ML-r2SCAN and HSE06 predicts that Gd3NiGaS7 [P63] has a maximum e_31,f of 0.47 C m⁻². ML-r2SCAN+U and HSE06 gives ZnFeCaBr5 [P1] a maximum e_31,f of 0.135 C m⁻². ML-r²SCAN predicts that Cu3PSe2S2 [Pmn21] has a maximum e_31,f of 0.131 C m⁻². ML-r2SCAN+rVV10 and r2SCAN gives Ca4MnS5 [Imm2] a maximum e_31,f of 0.45 C m⁻². ML-r²SCAN gives TlHgAsS3 [F-43m] a maximum e_31,f of 0.43 C m⁻². ML-r²SCAN predicts that Sc3PO7 [C2221] has a maximum e_31,f of 0.69 C m⁻². ML-r2SCAN+rVV10 and r2SCAN predicts that GaLuO2 [P-4m2] has a maximum e_31,f of 0.67 C m⁻². ML-r2SCAN+rVV10 and r2SCAN predicts that ZnB2Te2Se2 [P1] has a maximum e_31,f of 0.197 C m⁻². ML-r²SCAN predicts that Fe8Si3Ge3O24 [I-43d] has a maximum e_31,f of 0.196 C m⁻². ML-r²SCAN gives Ca4AsPO [I4mm] a maximum e_31,f of 0.37 C m⁻². ML-r2SCAN+rVV10 and r2SCAN predicts that LiY2CuSe4 [Pmc21] has a maximum e_31,f of 0.191 C m⁻². ML-r2SCAN+rVV10 and r2SCAN predicts that InBSe3 [I-4] has a maximum e_31,f of 0.278 C m⁻². ML-r²SCAN gives YAuF6 [P4212] a maximum e_31,f of 0.0293 C m⁻². ML-r2SCAN+rVV10 and r2SCAN predicts that Ag2InAlTe2Se2 [C2] has a maximum e_31,f of 0.281 C m⁻². ML-r2SCAN+U and HSE06 predicts that CaMnSO6 [P312] has a maximum e_31,f of 0.43 C m⁻². ML-r²SCAN predicts that TlPd(BF4)F2 [P1] has a maximum e_31,f of 0.47 C m⁻². ML-r2SCAN+U and HSE06 gives NiCoMgF6 [P42nm] a maximum e_31,f of 0.0177 C m⁻². ML-PBEsol+U gives Cs2K2RbIn2ReO9 [P1] a maximum e_31,f of 0.42 C m⁻². ML-PBEsol+U predicts that SrRhRuO6 [P312] has a maximum e_31,f of 0.51 C m⁻². ML-r2SCAN+rVV10 and r2SCAN predicts that Ag2HgI4 (silver tetraiodomercurate(II)) [P-42m] has a maximum e_31,f of 0.45 C m⁻². ML-r²SCAN gives NaPd(BF4)F2 [P1] a maximum e_31,f of 0.359 C m⁻². ML-r²SCAN gives Ca3P4 [Fdd2] a maximum e_31,f of 0.156 C m⁻². ML-r2SCAN+U and HSE06 gives Ra2MnGaO5 [Ima2] a maximum e_31,f of 0.73 C m⁻². ML-r²SCAN gives Zn2SeSO8 [Cmm2] a maximum e_31,f of 0.81 C m⁻².